A neutral Zn monovacancy in orthorhombic Zn6Mg5 (Immm) (at the Zn-rich extreme) was studied in ML-r²SCAN, where its formation energy equals 0.2 eV. A neutral In monovacancy in tetragonal CaIn2 (I4/mcm) (at the In-rich extreme) was studied in ML-r²SCAN, where its formation energy equals 1.1 eV. A neutral I monovacancy in triclinic C36H30I2P2Pd (P-1) (at the I-rich extreme) was studied in ML-r²SCAN+rVV10, where its formation energy equals 1.9 eV. A neutral Ga monovacancy in monoclinic Zr3Au4Ga2 (C2/m) (at the Ga-rich extreme) was studied in ML-LDA, where its formation energy equals 2.1 eV. A neutral Te vacancy in LiY2KTe4 (P1) (Te-rich) was studied in ML-r²SCAN+rVV10, where its formation energy equals 4.1 eV. Within ML-r²SCAN, a neutral Al monovacancy in orthorhombic AlS (Pnnm) (at the Al-rich extreme) is found to have a formation energy of 3.1 eV. A neutral Ca monovacancy in monoclinic Ca2AgSi2 (C2/m) (at the Ca-rich extreme) was studied in ML-r²SCAN, where its formation energy equals 2.9 eV. A neutral Si monovacancy in hexagonal Mo5Si3 (at the Si-rich extreme) was studied in ML-r²SCAN, where its formation energy equals 2.7 eV. Within ML-r²SCAN, a neutral Pt monovacancy in orthorhombic PrPtSn (Pnma) (at the Pt-rich extreme) is found to have a formation energy of 2.4 eV. A neutral Be vacancy in VBe16Ge15As32 (P-4) (Be-rich) was studied in ML-r²SCAN, where its formation energy equals 2.1 eV. Within ML-r²SCAN, a neutral Ni vacancy in Ni2Sn (Pnma) (Ni-rich) is found to have a formation energy of 0.2 eV. A neutral O vacancy in Sc2W3O12 (Ia-3d) (O-rich) was studied in ML-r²SCAN, where its formation energy equals 5.3 eV. A neutral S monovacancy in cubic AsPtS (P213) (at the S-rich extreme) was studied in ML-r²SCAN, where its formation energy equals 1.0 eV. Within ML-r²SCAN, a neutral Sr monovacancy in tetragonal SrMoO4 (I41/a) (at the Sr-rich extreme) is found to have a formation energy of 11.7 eV. Within ML-r²SCAN, a neutral Ag monovacancy in tetragonal Ti5Fe4Ag (P4/mmm) (at the Ag-rich extreme) is found to have a formation energy of 1.1 eV. Within ML-r²SCAN, a neutral Pt monovacancy in tetragonal BaScPt (P4/nmm) (at the Pt-rich extreme) is found to have a formation energy of 3.2 eV.